| formula | symmetry | system | method | result |
|---|---|---|---|---|
| monoclinic ZnPuCl6 | C2/m, #12 | - | ML-HSE06 | estimated band-gap energy 2.33 eV |
| BP(100)/AgScO2(01-12) heterojunction | - | - | ML-r²SCAN+rVV10 with HSE06 band edges | ΔE_v (BP relative to AgScO2) 2.07 eV |
| orthorhombic AlCd2O2N(110) slab | Cmc21, #36 | from the bulk band edges | ML-r²SCAN | ionization potential 5.54 eV |
| In(101)–valentinite-type Sb2O3(100) interface | - | - | ML-r²SCAN+rVV10 with HSE06 band edges | Schottky barrier to the conduction band 0.96 eV |
| orthorhombic ZnRh3Mn2(131) slab | Cmmm, #65 | - | an ML model of the study of adsorption in HSE06+D4 (starting from r²SCAN's structures) | adsorption energy E_ads of OH calculated using HSE06 with the D4 dispersion correction -0.62 eV |
| triclinic ZnAu2(ZrN)8·8H2O | P-1, #2 | - | ML-r²SCAN+rVV10 | hole eff. mass 2.35 mₑ |
| beta-W | - | dilute solid solution of hafnium | ML-r²SCAN | E_sol relative to the pure solute element 0.24 eV |
| Sr2Mn2Fe2Rh | Cmm2 | - | ML-r²SCAN | E_f 0.04 eV atom⁻¹ |